BeSnAs2(001) surface (I-42d, tetragonal), from the bulk band edges
functional: ML-r2SCAN meta-GGA
ionization energy: 5.14 eV